Output of a DFT surrogate for real and hypothetical materials (not simulated directly)

We ran ML-r²SCAN+U+rVV10 on Rb2MnBr6 [Fm-3m] (at 300 K) and found that its lattice thermal conductivity κ_pure of isotopically pure material is 0.62 W m⁻¹ K⁻¹.
We ran ML-r²SCAN on SrGa(BO3)F2 [P6_3/m, #176] (at 300 K) and found that its lattice thermal conductivity κ_pure of isotopically pure material is 1.62 W m⁻¹ K⁻¹.
We ran ML-r²SCAN+U+rVV10 on KCaI3 (potassium calcium iodide) [Cm, #8] (at 300 K) and found that its lattice thermal conductivity κ_pure of isotopically pure material is 0.50 W m⁻¹ K⁻¹.
When LiTlZnS2 (lithium thallium zinc sulfide) [I-4m2, #119] is calculated with ML-r²SCAN+rVV10, the directionally averaged lattice thermal conductivity κl at 300 K for a monoisotopic composition (Peierls–Boltzmann equation, r2SCAN) is 1.00 W m⁻¹ K⁻¹.
When Li2SnP6O18 [P1, #1] (at 300 K) is calculated with ML-r²SCAN, the lattice thermal conductivity κ_pure of isotopically pure material is 1.78 W m⁻¹ K⁻¹.
When Cs2ZnSiO4 [Cmc2_1, #36] (at 300 K) is calculated with ML-r²SCAN, the lattice thermal conductivity κ_pure of isotopically pure material is 1.27 W m⁻¹ K⁻¹.
We ran ML-r²SCAN on CuBi2B4O10 [P2_1/c, #14] (at 300 K) and found that its lattice thermal conductivity κ_pure of isotopically pure material is 3.7 W m⁻¹ K⁻¹.
When Mg4OCl6 [P6_3mc, #186] (at 300 K) is calculated with ML-r²SCAN, the lattice thermal conductivity κ_pure of isotopically pure material is 1.97 W m⁻¹ K⁻¹.
We ran ML-r²SCAN on SrScCuGaO5 [Cm, #8] (at 300 K) and found that its lattice thermal conductivity κ_pure of isotopically pure material is 3.9 W m⁻¹ K⁻¹.
When Al2Ge2O7 [C2/c, #15] is calculated with ML-r²SCAN, the directionally averaged lattice thermal conductivity κl at 300 K for a monoisotopic composition (Peierls–Boltzmann equation, r2SCAN) is 12.0 W m⁻¹ K⁻¹.
When Ag2MnP2S6 [C2/c] (at 300 K) is calculated with ML-r²SCAN+rVV10, the lattice thermal conductivity κ_pure of isotopically pure material is 1.01 W m⁻¹ K⁻¹.
We ran ML-r²SCAN+rVV10 on Sr3Al2As4 (strontium aluminum arsenide) [P-31c, #163] (at 300 K) and found that its lattice thermal conductivity κ_pure of isotopically pure material is 3.12 W m⁻¹ K⁻¹.
When Ta4Ti3Nb2O14 (tantalum titanium niobium oxide) [P-1, #2] (at 300 K) is calculated with ML-r²SCAN+U, the lattice thermal conductivity κ_pure of isotopically pure material is 8.8 W m⁻¹ K⁻¹.
We ran ML-r²SCAN on Ca2AlZn4B3N8 [Amm2, #38] (at 300 K) and found that its lattice thermal conductivity κ_pure of isotopically pure material is 6.4 W m⁻¹ K⁻¹.
When Sr3LiCa3BiMoO11 [P21/m] (at 300 K) is calculated with ML-r²SCAN, the lattice thermal conductivity κ_pure of isotopically pure material is 2.04 W m⁻¹ K⁻¹.
We ran ML-r²SCAN on MnAl2TeS3 [P1, #1] (at 300 K) and found that its lattice thermal conductivity κ_pure of isotopically pure material is 7.0 W m⁻¹ K⁻¹.
When LiFrF6 (lithium francium fluoride) [R-3, #148] (at 300 K) is calculated with ML-r²SCAN, the lattice thermal conductivity κ_pure of isotopically pure material is 1.17 W m⁻¹ K⁻¹.
When Be5Te6Pt2Se2 [P2_1/m, #11] (at 300 K) is calculated with ML-r²SCAN, the lattice thermal conductivity κ_pure of isotopically pure material is 11.8 W m⁻¹ K⁻¹.
When NpOCl3 [P42/mnm] (at 300 K) is calculated with ML-r²SCAN, the lattice thermal conductivity κ_pure of isotopically pure material is 1.67 W m⁻¹ K⁻¹.
When TbBiSe3 (terbium bismuth selenide) [R3m, #160] (at 300 K) is calculated with ML-r²SCAN+rVV10, the lattice thermal conductivity κ_pure of isotopically pure material is 2.93 W m⁻¹ K⁻¹.
When Li3YSe3 (lithium yttrium selenide) [R-3, #148] (at 300 K) is calculated with ML-r²SCAN, the lattice thermal conductivity κ_pure of isotopically pure material is 3.6 W m⁻¹ K⁻¹.
When SrAl2SiS6 [Fdd2, #43] (at 300 K) is calculated with ML-r²SCAN+rVV10, the lattice thermal conductivity κ_pure of isotopically pure material is 1.13 W m⁻¹ K⁻¹.
When Sn2Se3S [C2, #5] is calculated with ML-r²SCAN+rVV10, the directionally averaged lattice thermal conductivity κl at 300 K for a monoisotopic composition (Peierls–Boltzmann equation, r2SCAN) is 2.73 W m⁻¹ K⁻¹.
We ran ML-r²SCAN+rVV10 on AlRhSe3 (aluminum rhodium selenide) [R3m, #160] (at 300 K) and found that its lattice thermal conductivity κ_pure of isotopically pure material is 24.1 W m⁻¹ K⁻¹.
When Sr3CdB8S16 [P2, #3] (at 300 K) is calculated with ML-r²SCAN+rVV10, the lattice thermal conductivity κ_pure of isotopically pure material is 1.73 W m⁻¹ K⁻¹.
We ran ML-r²SCAN on K2TiSi3O9 [P6_3/m, #176] (at 300 K) and found that its lattice thermal conductivity κ_pure of isotopically pure material is 2.26 W m⁻¹ K⁻¹.
We ran ML-r²SCAN on CaAl2O4 (calcium aluminum oxide) [P6_3, #173] (at 300 K) and found that its lattice thermal conductivity κ_pure of isotopically pure material is 2.27 W m⁻¹ K⁻¹.
When Y2AlF9 (yttrium aluminum fluoride) [Cc, #9] (at 300 K) is calculated with ML-r²SCAN, the lattice thermal conductivity κ_pure of isotopically pure material is 1.39 W m⁻¹ K⁻¹.
When Ca3SbN [P6_3/mmc, #194] (at 300 K) is calculated with ML-r²SCAN+rVV10, the lattice thermal conductivity κ_pure of isotopically pure material is 4.9 W m⁻¹ K⁻¹.
When K3RbGa4Te6 (potassium rubidium gallium telluride) [R32, #155] (at 300 K) is calculated with ML-r²SCAN+rVV10, the lattice thermal conductivity κ_pure of isotopically pure material is 0.67 W m⁻¹ K⁻¹.
When Au2ZnSiTeS3 [Cm, #8] is calculated with ML-r²SCAN, the directionally averaged lattice thermal conductivity κl at 300 K for a monoisotopic composition (Peierls–Boltzmann equation, r2SCAN) is 0.82 W m⁻¹ K⁻¹.
We ran ML-r²SCAN+rVV10 on Cs2CuTaSe4 [P2/c] (at 300 K) and found that its lattice thermal conductivity κ_pure of isotopically pure material is 0.52 W m⁻¹ K⁻¹.